glassy Zn<sub>0.76</sub>Ti<sub>0.24</sub>O<sub>x</sub>; ML-r2SCAN with HSE06's shift (remark: a learned potential made the glass; this method failed a lab check); predicted Tauc gap 3.46 eV
melt-quenched amorphous Zr0.7Ga0.3Ox; ML-r2SCAN with HSE06's shift (remark: a learned potential made the glass; this method failed a lab check); predicted Tauc gap 5.11 eV
amorphous Sr48Sb52; ML-r2SCAN with HSE06's shift (remark: a learned potential made the glass; this method failed a lab check); predicted Tauc gap 1.52 eV
amorphous Pb49Hf32Si11Co8 oxide; ML-r2SCAN with HSE06's shift (remark: a learned potential made the glass; this method failed a lab check); predicted Tauc gap 3.19 eV
amorphous Ge16Te65S19; ML-r2SCAN with HSE06's shift (remark: a learned potential made the glass; this method failed a lab check); predicted Tauc gap 0.71 eV
glassy Y<sub>0.82</sub>Si<sub>0.18</sub>O<sub>x</sub>; ML-r2SCAN with HSE06's shift (remark: a learned potential made the glass; this method failed a lab check); predicted Tauc gap 5.54 eV
amorphous Ge19As3S60Se18; ML-r2SCAN with HSE06's shift (remark: a learned potential made the glass; this method failed a lab check); predicted Tauc gap 2.23 eV
glassy Sb<sub>0.45</sub>Te<sub>0.37</sub>As<sub>0.13</sub>S<sub>0.05</sub>; ML-r2SCAN with HSE06's shift (remark: a learned potential made the glass; this method failed a lab check); predicted Tauc gap 0.51 eV
glassy silicon tantalum oxynitride (Si<sub>0.59</sub>Ta<sub>0.41</sub>O<sub>0.946</sub>N<sub>0.839</sub>); ML-r2SCAN with HSE06's shift (remark: a learned potential made the glass; this method failed a lab check); predicted Tauc gap 3.53 eV
glassy Al<sub>0.49</sub>Mg<sub>0.23</sub>B<sub>0.2</sub>Si<sub>0.08</sub>O<sub>1.42</sub>; ML-r2SCAN with HSE06's shift (remark: a learned potential made the glass; this method failed a lab check); predicted Tauc gap 5.79 eV
amorphous K44Si41Al15 oxide; ML-r2SCAN with HSE06's shift (remark: a learned potential made the glass; this method failed a lab check); predicted Tauc gap 5.57 eV
amorphous P41Ge27Se32; ML-r2SCAN with HSE06's shift (remark: a learned potential made the glass; this method failed a lab check); predicted Tauc gap 1.07 eV
glassy Se<sub>0.68</sub>Te<sub>0.27</sub>Ga<sub>0.05</sub>; ML-r2SCAN with HSE06's shift (remark: a learned potential made the glass; this method failed a lab check); predicted Tauc gap 0.96 eV
glassy Se<sub>0.66</sub>Ti<sub>0.2</sub>Te<sub>0.14</sub>; ML-r2SCAN with HSE06's shift (remark: a learned potential made the glass; this method failed a lab check); predicted Tauc gap 1.23 eV
glassy Si<sub>0.51</sub>Ge<sub>0.27</sub>Ti<sub>0.17</sub>Zn<sub>0.05</sub>O<sub>1.95</sub>; ML-r2SCAN with HSE06's shift (remark: a learned potential made the glass; this method failed a lab check); predicted Tauc gap 4.93 eV
glassy Te<sub>0.6</sub>Nb<sub>0.26</sub>Ge<sub>0.14</sub>; ML-r2SCAN with HSE06's shift (remark: a learned potential made the glass; this method failed a lab check); predicted Tauc gap 1.13 eV
glassy Si<sub>0.53</sub>B<sub>0.34</sub>Y<sub>0.13</sub>O<sub>1.77</sub>; ML-r2SCAN with HSE06's shift (remark: a learned potential made the glass; this method failed a lab check); predicted Tauc gap 6.85 eV
glassy Hf<sub>0.47</sub>Zr<sub>0.31</sub>Al<sub>0.22</sub>O<sub>1.89</sub>; ML-r2SCAN with HSE06's shift (remark: a learned potential made the glass; this method failed a lab check); predicted Tauc gap 5.34 eV
glassy silicon aluminum yttrium oxynitride (Si<sub>0.45</sub>Al<sub>0.43</sub>Y<sub>0.12</sub>O<sub>0.74</sub>N<sub>0.656</sub>); ML-r2SCAN with HSE06's shift (remark: a learned potential made the glass; this method failed a lab check); predicted Tauc gap 4.76 eV
amorphous Ga42As7S41Te10; ML-r2SCAN with HSE06's shift (remark: a learned potential made the glass; this method failed a lab check); predicted Tauc gap 1.63 eV
amorphous Al42B37Si21 oxide; ML-r2SCAN with HSE06's shift (remark: a learned potential made the glass; this method failed a lab check); predicted Tauc gap 6.79 eV
glassy Al<sub>0.48</sub>Hf<sub>0.29</sub>Ca<sub>0.23</sub>O<sub>1.53</sub>; ML-r2SCAN with HSE06's shift (remark: a learned potential made the glass; this method failed a lab check); predicted Tauc gap 5.80 eV
amorphous P13As9Se52Te26; ML-r2SCAN with HSE06's shift (remark: a learned potential made the glass; this method failed a lab check); predicted Tauc gap 1.03 eV
glassy Te<sub>0.54</sub>Se<sub>0.25</sub>Sb<sub>0.21</sub>; ML-r2SCAN with HSE06's shift (remark: a learned potential made the glass; this method failed a lab check); predicted Tauc gap 0.65 eV
glassy Sn<sub>0.62</sub>Te<sub>0.24</sub>Se<sub>0.14</sub>; ML-r2SCAN with HSE06's shift (remark: a learned potential made the glass; this method failed a lab check); predicted Tauc gap 0.27 eV
glassy Al<sub>0.37</sub>Li<sub>0.32</sub>Ca<sub>0.31</sub>O<sub>1.03</sub>; ML-r2SCAN with HSE06's shift (remark: a learned potential made the glass; this method failed a lab check); predicted Tauc gap 5.25 eV
glassy Ti<sub>0.43</sub>Ga<sub>0.31</sub>Si<sub>0.26</sub>O<sub>1.85</sub>; ML-r2SCAN with HSE06's shift (remark: a learned potential made the glass; this method failed a lab check); predicted Tauc gap 4.37 eV
amorphous Si11In14Te75; ML-r2SCAN with HSE06's shift (remark: a learned potential made the glass; this method failed a lab check); predicted Tauc gap 0.83 eV
glassy Y<sub>0.86</sub>Hf<sub>0.1</sub>Ti<sub>0.04</sub>O<sub>x</sub>; ML-r2SCAN with HSE06's shift (remark: a learned potential made the glass; this method failed a lab check); predicted Tauc gap 4.85 eV
amorphous La58Co42 oxynitride with 32% N; ML-r2SCAN with HSE06's shift (remark: a learned potential made the glass; this method failed a lab check); predicted Tauc gap 3.12 eV
glassy S<sub>0.51</sub>Ge<sub>0.3</sub>Te<sub>0.15</sub>Sb<sub>0.04</sub>; ML-r2SCAN with HSE06's shift (remark: a learned potential made the glass; this method failed a lab check); predicted Tauc gap 1.42 eV
glassy TeTiO<sub>x</sub> (Te:Ti = 78:22); ML-r2SCAN with HSE06's shift (remark: a learned potential made the glass; this method failed a lab check); predicted Tauc gap 3.54 eV